Estimated by a model fitted to DFT

orthorhombic HfSi(210) grown on hexagonal WC(11-20) / estimated r²SCAN+rVV10 / work of separation: 3.87 J/m²
cubic Pd13Te3(100) grown on rhombohedral Ti8C5(01-12) / estimated r²SCAN+rVV10 / work of separation: 4.02 J/m²
α-BiTaO4(010) grown on cubic AlP(110) / estimated r²SCAN+rVV10 / work of separation: 0.95 J/m²
pyrochlore Gd2Sn2O7(110) grown on rhombohedral LaSb5O12(10-14) / estimated r²SCAN+rVV10 / work of separation: 1.3 J/m²
Pbcn W2C(101) on Pnma CaH2(001) / estimated r²SCAN+rVV10 (remark: this method failed a lab check: work of separation) / work of separation: 2.65 J/m²
pyrite-type CuS2(100) grown on rutile IrO2(101) / estimated r²SCAN+rVV10 / work of separation: 1.07 J/m²
α2-Ti3Al(0001) grown on hexagonal BaAg5(0001) / estimated r²SCAN+rVV10 / work of separation: 2.86 J/m²
orthorhombic CoGe2(111) grown on tetragonal Mn3Ga(001) / estimated r²SCAN+rVV10 / work of separation: 3.36 J/m²